{"formula": "NaSbP2S6", "sg": "C2/c", "xc": "ML-r2SCAN with spin–orbit coupling", "conduction spin splitting coefficient α [eV Å]": 0.0000}